Surrogate-model predictions

formula, method, remark, interfacial work of separation [J m-2]
P63/mmc Ru2B3(10-10) on I-42d CdGeAs2(101), surrogate r2SCAN+rVV10, this method failed a lab check: work of separation, 1.8
film of cobalt monosilicide (110) on magnesium selenide (100), surrogate r2SCAN+rVV10, this method failed a lab check: work of separation, 0.5
film of nickel nitride (0001) on niobium diboride (0001), surrogate r2SCAN+rVV10, -, 5.4
Cu(111) on Si3N4(0001) (α-silicon nitride structure), surrogate r2SCAN+rVV10, this method failed its lab check, 1.7